Estimates for ideal, clean interfaces

ML-estimated r²SCAN+rVV10 gives the monoclinic As2Se3(010)/rock-salt KH(100) interface a work per unit area to separate the interface into two free surfaces of 0.33 J m⁻².
ML-estimated r²SCAN+rVV10 gives I4/mmm TaNi2(110) on Immm V3B4(110) a work per unit area to separate the interface into two free surfaces of 4.96 J m⁻².
ML-estimated r²SCAN+rVV10 predicts that the orthorhombic PtGe2(110)/rhombohedral Sr3P2O8(01-12) interface (remark: this method failed a lab check: work of separation) has a work per unit area to separate the interface into two free surfaces of 0.63 J m⁻².
ML-estimated r²SCAN+rVV10 gives the hexagonal MoSe2(0001)/zinc-blende BeTe(100) interface a work per unit area to separate the interface into two free surfaces of 0.31 J m⁻².
ML-estimated r²SCAN+rVV10 gives P63/mmc Nb2AlC(0001) on Pm-3m ZrRh3(100) a work per unit area to separate the interface into two free surfaces of 5.88 J m⁻².
ML-estimated r²SCAN+rVV10 gives Pm-3m LaMg(100) on I4/mmm MoSi2(001) a work per unit area to separate the interface into two free surfaces of 2.93 J m⁻².
ML-estimated r²SCAN+rVV10 gives the cubic LaMg(110)/marcasite-type OsSb2(110) interface (remark: this method failed a lab check: work of separation) a work per unit area to separate the interface into two free surfaces of 2.05 J m⁻².
ML-estimated r²SCAN+rVV10 predicts that the monoclinic BaBiO3(111)/spinel ZnRh2O4(110) interface has a work per unit area to separate the interface into two free surfaces of 2.39 J m⁻².
ML-estimated r²SCAN+rVV10 gives the L12 VIr3(110)/bcc W(100) interface a work per unit area to separate the interface into two free surfaces of 5.97 J m⁻².
ML-estimated r²SCAN+rVV10 gives the cubic Gd2O3(110)/cubic CeO2(110) interface a work per unit area to separate the interface into two free surfaces of 2.43 J m⁻².
ML-estimated r²SCAN+rVV10 gives the tetragonal Y2BiO2(103)/orthorhombic ScSi(010) interface a work per unit area to separate the interface into two free surfaces of 1.42 J m⁻².
ML-estimated r²SCAN+rVV10 predicts that the cubic Fe(100)/orthorhombic Mg2SiO4(101) interface (remark: this method failed a lab check: work of separation) has a work per unit area to separate the interface into two free surfaces of 1.29 J m⁻².
ML-estimated r²SCAN+rVV10 gives the orthorhombic MgGeN2(010)/columbite MgNb2O6(100) interface a work per unit area to separate the interface into two free surfaces of 1.51 J m⁻².
ML-estimated r²SCAN+rVV10 gives the hexagonal BeO(0001)A/tetragonal CdAs2(100) interface a work per unit area to separate the interface into two free surfaces of 0.73 J m⁻².
ML-estimated r²SCAN+rVV10 predicts that the bcc K(110)/WC-type MoP(0001) interface has a work per unit area to separate the interface into two free surfaces of 1.59 J m⁻².
ML-estimated r²SCAN+rVV10 gives the fcc Au(111)/cubic Yb(100) interface a work per unit area to separate the interface into two free surfaces of 2.79 J m⁻².
ML-estimated r²SCAN+rVV10 gives the cubic Fe4N(110)/orthorhombic LaFeO3(100) interface (remark: this method failed a lab check: work of separation) a work per unit area to separate the interface into two free surfaces of 2.16 J m⁻².
ML-estimated r²SCAN+rVV10 gives the rhombohedral Ti2O3(01-12)/hexagonal WN(0001) interface a work per unit area to separate the interface into two free surfaces of 3.97 J m⁻².
ML-estimated r²SCAN+rVV10 predicts that the rhombohedral KYS2(0001)/PbFCl-type LaSF(001) interface has a work per unit area to separate the interface into two free surfaces of 0.25 J m⁻².
ML-estimated r²SCAN+rVV10 predicts that the orthorhombic ScAlO3(110)/tetragonal MnF2(101) interface has a work per unit area to separate the interface into two free surfaces of 1.32 J m⁻².
ML-estimated r²SCAN+rVV10 gives the CsCl-type ThTe(110)/orthorhombic CaAg(001) interface a work per unit area to separate the interface into two free surfaces of 1.53 J m⁻².
ML-estimated r²SCAN+rVV10 gives the hexagonal Co(0001)/cubic DyH2(110) interface a work per unit area to separate the interface into two free surfaces of 2.13 J m⁻².
ML-estimated r²SCAN+rVV10 gives Im-3m Nb(111) on P4/nmm LaSF(001) (remark: this method failed a lab check: work of separation) a work per unit area to separate the interface into two free surfaces of 1.83 J m⁻².
ML-estimated r²SCAN+rVV10 gives the monoclinic TaSe3(10-2)/rhombohedral RbHoS2(0001) interface (remark: this method failed a lab check: work of separation) a work per unit area to separate the interface into two free surfaces of 0.28 J m⁻².
ML-estimated r²SCAN+rVV10 gives CuZn(110) on a Ti-terminated Ti2SnC(0001) substrate (remark: this method has passed no lab check, and failed one on pairs that react) a reversible work per unit area to separate the interface into two free surfaces of 3.8 J m⁻².
ML-estimated r²SCAN+rVV10 predicts that the monoclinic Pd7Se2(10-1)/oP10-CrB4(101) interface has a work per unit area to separate the interface into two free surfaces of 3.09 J m⁻².
ML-estimated r²SCAN+rVV10 predicts that the monoclinic TaSe3(10-1)/bcc Ta(110) interface has a work per unit area to separate the interface into two free surfaces of 2.59 J m⁻².
ML-estimated r²SCAN+rVV10 gives the cubic ScAl3(111)/cubic Pd3Sn(111) interface a work per unit area to separate the interface into two free surfaces of 3.33 J m⁻².
ML-estimated r²SCAN+rVV10 predicts that the rhombohedral GaF3(10-14)/palmierite-type Ba3V2O8(0001) interface has a work per unit area to separate the interface into two free surfaces of 0.51 J m⁻².
ML-estimated r²SCAN+rVV10 gives the monoclinic Gd3BiO3(100)/tetragonal CaHCl(001) interface a work per unit area to separate the interface into two free surfaces of 0.47 J m⁻².
ML-estimated r²SCAN+rVV10 predicts that the tetragonal TiGa3(001)/β-W(100) interface has a work per unit area to separate the interface into two free surfaces of 4.64 J m⁻².
ML-estimated r²SCAN+rVV10 predicts that the cubic ZrC(100)/ferroelectric orthorhombic ZrO2(100) interface (remark: this method failed a lab check: work of separation) has a work per unit area to separate the interface into two free surfaces of 1.9 J m⁻².